Surrogate-model predictions

ML-r²SCAN+rVV10 run on cubic rhodium silicide (100) grown on tetragonal lanthanum oxybromide (001) (remark: this method failed a lab check: work of separation) finished: W_sep = 0.37 J/m^2
ML-r²SCAN+rVV10 run on orthorhombic nickel monosilicide (001) grown on B35 CoSn (10-10) finished: W_sep = 3.21 J/m^2
ML-r²SCAN+rVV10 run on cubic Ni3Ge (100) grown on cubic lead titanate (100) (remark: this method failed a lab check: work of separation) finished: W_sep = 2.56 J/m^2
ML-r²SCAN+rVV10 run on rhombohedral PdCoO2 (0001) grown on tetragonal Ba4As2O (001) (remark: this method failed a lab check: work of separation) finished: W_sep = 2.26 J/m^2
ML-r²SCAN+rVV10 run on tetragonal cobalt distannide (110) grown on titanium dioxide (101) (P42/mnm) (remark: this method failed a lab check: work of separation) finished: W_sep = 0.94 J/m^2
ML-r²SCAN+rVV10 run on Pbcn Mo2C(010) on R-3m PdCoO2(01-12) finished: W_sep = 3.32 J/m^2
ML-r²SCAN+rVV10 run on Fm-3m CoSi2(110) on Im-3m W(110) finished: W_sep = 4.76 J/m^2
ML-r²SCAN+rVV10 run on fluorite-type PtIn2 (110) grown on cubic rubidium oxide (110) (remark: this method failed a lab check: work of separation) finished: W_sep = 1.31 J/m^2
ML-r²SCAN+rVV10 run on P63/mmc Sm(0001) on P63/mmc Ta3AlC2(0001) finished: W_sep = 3.55 J/m^2
ML-r²SCAN+rVV10 run on P21/m Pt6Si5(001) on I4/mcm Hf2Ge(211) finished: W_sep = 3.52 J/m^2
ML-r²SCAN+rVV10 run on hexagonal Nb2AlC (0001) grown on tetragonal niobium arsenide (101) finished: W_sep = 4.16 J/m^2
ML-r²SCAN+rVV10 run on hexagonal LaGa2 (0001) grown on orthorhombic nickel germanide (001) finished: W_sep = 2.51 J/m^2